Properties predicted by machine learning for possibly hypothetical materials (not calculations).

With ML-r2SCAN meta-GGA, we obtain for SrLiCu₆P₃ [P3̄m1] a bulk modulus of 91 GPa.

Calculations on a (101)-oriented surface of HfCrIr₂ [P4/mmm] with ML-r2SCAN meta-GGA yield a work function φ of 4.2 eV.

With ML-r2SCAN+U and HSE06, we obtain for Ba₄GdAl₂CoO₁₂ [Amm2] a static dielectric constant ε0 of 22.

Calculations on I4/m Ta4N5(100) on I41/amd LuPO4(100) with ML-r2SCAN+rVV10 (remark: this method failed a lab check) yield a work of separation (WoS) of 1.2 J/m^2.

With ML-HSE06 + SOC, we obtain for the interface of Al₀.₈₇₅Ga₀.₁₂₅As₀.₁₈₇₅P₀.₈₁₂₅ with InGaP (In fraction 0.1875), (001) orientation, at the in-plane lattice constant of GaAs (remark: this method failed a lab check) a valence band offset (Al₀.₈₇₅Ga₀.₁₂₅As₀.₁₈₇₅P₀.₈₁₂₅ relative to In₀.₁₈₇₅Ga₀.₈₁₂₅P) of -0.4 eV.

Calculations on a-Ti₀.₈La₀.₂O₁.₉ on a GaN substrate with ML-r2SCAN with hybrid band edges (remark: a learned potential made the glass; this method failed a lab check) yield a conduction band offset (Ti₀.₈La₀.₂O₁.₉ relative to GaN) of 0.8 eV.

Calculations on AgBe₃AlO₅ [R3m] with ML-r2SCAN meta-GGA yield an electronic contribution to the dielectric constant of 4.1.

With ML-HSE06 hybrid DFT, we obtain for ordered K₀.₅Li₀.₅GaHf₂O₆ [P1̄] an estimated band gap Eg of 5.8 eV.

With ML-r2SCAN+U, we obtain for MgMnInO₄ [P4₁22] an estimated band gap Eg of 1.4 eV.

Calculations on AuMo on amorphous Al2O3 with ML-r2SCAN meta-GGA (remark: a learned potential made the glass) yield a work of separation W_sep without relaxation of 0.9 J/m^2.

With ML-r2SCAN+rVV10 with HSE06 band edges, we obtain for a vacant oxygen site in CdO (cadmium(II) oxide) [P6₃mc] (in the growth that favours it most) (remark: further charges may be stable) a ΔHf (EF = E_VBM + Eg/2) of -0.8 eV.

With ML-HSE06 hybrid DFT, we obtain for LiMg₅CdInO₈ [P1̄] an estimated band gap Eg of 4.2 eV.

With ML-GGA-PBEsol, we obtain for a (001)-oriented surface of LiTlSe [P4/nmm] an IP of 4.1 eV.

With ML-r2SCAN meta-GGA, we obtain for ZrMoN₂ [P6₃/mmc] an estimated band gap Eg of 0.0 eV.

With ML-r2SCAN+rVV10, we obtain for Pnma CuSbS₂(001)/R3̄m NaTlO₂(101̄1) (remark: this method failed a lab check) a work of separation (WoS) of 0.8 J/m^2.

Calculations on Li₄(OH)₃Cl [P2₁/m] with ML-r2SCAN meta-GGA yield an electron band mass of 0.6 m₀.

Calculations on glassy Si₀.₈₄Mg₀.₁₆O₀.₇₄N₀.₇₄ with ML-r2SCAN meta-GGA (remark: a learned potential made the glass) yield a static dielectric constant ε0 of 7.3.

With ML-r2SCAN+rVV10, we obtain for C₉H₁₄N₄O₃ [P2₁] an E_form of -0.3 eV per atom.

With ML-HSE06 hybrid DFT, we obtain for a (011̄)-oriented surface of Li₂Ni(SeO₄)₂·2H₂O [P1̄] (from the bulk band edges) an IP of 8.5 eV.

With ML-GGA-PBEsol, we obtain for Ba₆MgPd [Amm2] an intrinsic resistivity at 300 K of 106 micro-ohm cm.

With ML-r2SCAN meta-GGA, we obtain for CoPt4Hf8 [I4/mmm] a modulus of rigidity of 58 GPa.

With ML-r2SCAN+rVV10 with HSE06 band edges, we obtain for Pd(110)/1L Bi₂Te₃ (remark: this method failed a lab check) an n-type Schottky barrier height of -0.3 eV.

With ML-r2SCAN+rVV10 with HSE06 band edges, we obtain for R-3m Bi2Se3(0001) on I-42m Cu2CdSiTe4(001) a valence band offset (Bi₂Se₃ relative to Cu₂CdSiTe₄) of -1.0 eV.

Calculations on a (010)-oriented surface of TaMn₆Si₂Mo₃ [Cmcm] with ML-r2SCAN meta-GGA yield a DFT-r2SCAN adsorption energy of atomic hydrogen of -0.8 eV.